Estimates for ideal, clean interfaces

ML-estimated r2SCAN+rVV10 predicts that the Bi(01-12)/δ-NbN(100) interface has a work of separation per unit area of 1.04 J/m^2.
ML-estimated r2SCAN+rVV10 gives Y(0001) deposited on Si-terminated X1 oxyorthosilicate-type La2SiO5(010) (remark: this method failed a lab check: a work of adhesion's change between two substrates) an interface separation energy of 1.36 J/m^2.
ML-estimated r2SCAN+rVV10 predicts that the hexagonal C(0001)/ScGe(111) interface has a work of separation per unit area of 0.3 J/m^2.
ML-estimated r2SCAN+rVV10 gives the K2Te(111)/SiO2(101) (I-42d) interface a work of separation per unit area of 0.75 J/m^2.